Surrogate-model predictions

tetragonal AgLaOS(001) with an orthorhombic Rb₂Se₃(010) overlayer was studied in ML-predicted r2SCAN+rVV10, where its work of separation equals 0.97 J/m². Within ML-predicted r2SCAN+rVV10, tetragonal ZnP₂(001) with a cubic AlAs(100) overlayer is found to have a work of separation of 1.03 J/m². rhombohedral Ni₃S₂(101̄1) with a trigonal Ta₂C(0001) overlayer was studied in ML-predicted r2SCAN+rVV10, where its work of separation equals 3.6 J/m². cubic BaSnO₃(100) with a cubic TiPtGe(100) overlayer was studied in ML-predicted r2SCAN+rVV10, where its work of separation equals 2.16 J/m². Within ML-predicted r2SCAN+rVV10, cubic SrN₂O₆(111) with a cubic Pt(111) overlayer (remark: this method failed a lab check: work of separation) is found to have a work of separation of 0.46 J/m². cubic SrTiO₃(110) with a cubic Pd(111) overlayer was studied in ML-predicted r2SCAN+rVV10 (remark: this method failed a lab check: work of separation), where its work of separation equals 1.28 J/m². Within ML-predicted r2SCAN+rVV10, orthorhombic CaSO₄(100) with an orthorhombic Cu₃Sn(100) overlayer (remark: this method failed a lab check: work of separation) is found to have a work of separation of 0.29 J/m². tetragonal TiAl(101) with an orthorhombic Pd₃S(001) overlayer was studied in ML-predicted r2SCAN+rVV10, where its work of separation equals 3.39 J/m². P41212 MgAs4(100) on Ibam SiS2(010) was studied in ML-predicted r2SCAN+rVV10, where its work of separation equals 0.21 J/m². R-3m Sr2NBr(10-14) on R-3m KBiS2(10-14) was studied in ML-predicted r2SCAN+rVV10, where its work of separation equals 1.21 J/m². Within ML-predicted r2SCAN+rVV10, tetragonal CaHBr(001) with a hexagonal MoP(0001) overlayer (remark: this method failed a lab check: work of separation) is found to have a work of separation of 0.5 J/m². TiSi₂(001) (Cmcm) with a cubic CoAl(110) overlayer was studied in ML-predicted r2SCAN+rVV10, where its work of separation equals 3.3 J/m². Within ML-predicted r2SCAN+rVV10, R-3m Ba2PCl(0001) on R-3m RbDyS2(0001) is found to have a work of separation of 0.11 J/m². Within ML-predicted r2SCAN+rVV10, Cmcm NiB(010) on R-3m RbSmSe2(10-14) (remark: this method failed a lab check: work of separation) is found to have a work of separation of 0.81 J/m². I4/mcm Co2B(101) on Pm-3m CoAl(111) was studied in ML-predicted r2SCAN+rVV10, where its work of separation equals 4.67 J/m². tetragonal Cu₂WS₄(001) with a cubic MgIn₂S₄(100) overlayer was studied in ML-predicted r2SCAN+rVV10, where its work of separation equals 0.22 J/m². Within ML-predicted r2SCAN+rVV10, tetragonal In(001) with a cubic Co₂MnSi(111) overlayer is found to have a work of separation of 2.75 J/m². orthorhombic LaInO₃(001) with a cubic CoGa(110) overlayer was studied in ML-predicted r2SCAN+rVV10 (remark: this method failed a lab check: work of separation), where its work of separation equals 1.71 J/m². Within ML-predicted r2SCAN+rVV10, orthorhombic BaAg₂(011) with an orthorhombic Zr₃AlN(001) overlayer is found to have a work of separation of 1.76 J/m². tetragonal SrS₂(001) with an orthorhombic CrB(010) overlayer was studied in ML-predicted r2SCAN+rVV10 (remark: this method failed a lab check: work of separation), where its work of separation equals 2.66 J/m². Within ML-predicted r2SCAN+rVV10, cubic Po(100) with a hexagonal Hf₃Al₃C₅(0001) overlayer is found to have a work of separation of 2.05 J/m². P-4m2 AlInAs2(001) [zincblende (100)] on Im-3 IrP3(100) was studied in ML-predicted r2SCAN+rVV10, where its work of separation equals 1.18 J/m². cubic Li₃NbO₄(100) with a hexagonal TiB₂(101̄2) overlayer was studied in ML-predicted r2SCAN+rVV10 (remark: this method failed a lab check: work of separation), where its work of separation equals 1.88 J/m². Cmc21 BaZnF4(010) on Pnma ThS2(100) was studied in ML-predicted r2SCAN+rVV10, where its work of separation equals 0.32 J/m².